Ga on ZnTe(001)
functional: ML-DFT (r2SCAN)
interfacial energy per unit area (γ_int): 0.49 J m-2

CaBa(CS3)2 [R-3], at 300 K
functional: ML-r2SCAN+U
lattice thermal conductivity κl in the absence of isotopic disorder: 0.71 W m-1 K-1

AlGaAs2 (aluminum gallium arsenide) [P32, no. 145], Mg(Ga) defect
functional: ML-hybrid DFT (HSE06)
remark: further charges may be stable
charge-state transition level (0/1-) referenced to the VBM: 0.04 eV

Sr5MgFeMo8O27 [Cc]
functional: ML-r2SCAN+U
remark: without LO-TO splitting
maximum zone-center phonon frequency (no LO-TO splitting): 870 cm-1

Rb4Al3Si3O12 [P-43n]
functional: ML-DFT (r2SCAN)
bulk elastic modulus: 60 GPa

ErFe3(BO3)4(0001) surface [R32, no. 155], from the bulk band edges
functional: ML-r2SCAN+U
remark: 4f levels left out
VBM depth below vacuum: 6.94 eV

CaH4As2S8(0 1 -1) surface [P-1, no. 2], from the bulk band edges
functional: ML-hybrid DFT (HSE06)
VBM depth below vacuum: 6.67 eV

LaRu6Si6 (lanthanum ruthenium silicide) [P6/mmm, no. 191]
functional: ML-DFT (r2SCAN)
predicted bandgap: 0.00 eV

AlN(0001)/Zr2Ni interface
functional: ML-r2SCAN with HSE06 band edges
remark: this method failed a lab check
electron barrier height: 2.83 eV

Mg-Pd-Ag compound Mg6Pd2Ag [P-3m1, no. 164]
functional: ML-DFT (r2SCAN)
plasma energy ħω_p: 6.94 eV

TlGe2Te6 [P-31m]
functional: ML-DFT (r2SCAN)
elastic shear modulus: 10.2 GPa

Hf(10-10)/1L-h-BN contact
functional: ML-r2SCAN+rVV10
work of adhesion W_adh for rigid separation: 1.31 J m-2

SnGeS2 [Pmc21, no. 26]
functional: ML-r2SCAN+rVV10
remark: without LO-TO splitting
maximum zone-center phonon frequency (no LO-TO splitting): 325 cm-1

amorphous P78La22 oxide
functional: ML-r2SCAN with HSE06's shift
remark: a learned potential made the glass; this method failed a lab check
predicted optical gap E_opt from Tauc extrapolation: 6.95 eV

HfAs2Ir2Pd10 [R32, no. 155]
functional: ML-DFT (r2SCAN)
electron-phonon resistivity at 300 K: 39.3 μΩ cm

RbLiPdCl6 [P-1]
functional: ML-DFT (r2SCAN)
formation energy: -1.32 eV per atom